MgAs2Se4 (space group No. 82) by ML-r2SCAN + SOC => r2SCAN band gap with spin-orbit coupling 1.28 eV
CdLi2Si2S6 (space group No. 2) by ML-r2SCAN + SOC => r2SCAN band gap with spin-orbit coupling 3.28 eV
RhAc2SbO6 (space group No. 14) by ML-r2SCAN + SOC => r2SCAN band gap with spin-orbit coupling 0.98 eV
PbLiKSe2 (space group No. 12) by ML-r2SCAN + SOC => r2SCAN band gap with spin-orbit coupling 1.58 eV
SrC4H4O6·H2O (space group No. 4) by ML-r2SCAN + SOC => r2SCAN band gap with spin-orbit coupling 5.18 eV
AuCs3Fr6Se3F24 (space group No. 11) by ML-r2SCAN + SOC => r2SCAN band gap with spin-orbit coupling 2.56 eV
YIn6Sb3Cl8O12 (space group Pmm2) by ML-r2SCAN + SOC => r2SCAN band gap with spin-orbit coupling 2.24 eV
WZnMg2N4 (space group No. 121) by ML-r2SCAN + SOC => r2SCAN band gap with spin-orbit coupling 2.55 eV
TiCaSeO5 (space group No. 11) by ML-r2SCAN + SOC => r2SCAN band gap with spin-orbit coupling 3.19 eV
Ag3Rb2I5 (space group No. 12) by ML-r2SCAN + SOC => r2SCAN band gap with spin-orbit coupling 2.40 eV
C18H20P4O4 (space group No. 1) by ML-r2SCAN + SOC => r2SCAN band gap with spin-orbit coupling 3.99 eV
C20H22N4O6S2 (space group No. 2) by ML-r2SCAN + SOC => r2SCAN band gap with spin-orbit coupling 2.26 eV
Pb2S5 (space group C2) by ML-r2SCAN + SOC => r2SCAN band gap with spin-orbit coupling 0.79 eV
Mn16As7PH4Br4 (space group No. 115) by ML-r2SCAN + SOC => r2SCAN band gap with spin-orbit coupling 0.72 eV
NbO5V (space group No. 33) by ML-r2SCAN + SOC => r2SCAN band gap with spin-orbit coupling 2.31 eV
Mo2AlNaO8 (space group No. 15) by ML-r2SCAN + SOC => r2SCAN band gap with spin-orbit coupling 4.31 eV